# ML estimates for real and hypothetical materials (not first-principles results)

We ran ML-r2SCAN with HSE06 band edges on a HfAl3/O-terminated diamond(111) Schottky junction (remark: this method failed a lab check) and found that its electron barrier is 3.1 eV. When TiH2 on AlN(000-1) is calculated with ML-r2SCAN with HSE06 band edges (remark: this method failed a lab check), the electron barrier is 1.8 eV. We ran ML-r2SCAN with HSE06 band edges on an AuZn/Si(111) Schottky junction (remark: this method failed a lab check) and found that its electron barrier is 0.8 eV. When a PdSn/InGaAs2(001) Schottky junction is calculated with ML-r2SCAN with HSE06 band edges (remark: this method failed a lab check), the electron barrier is 0.0 eV.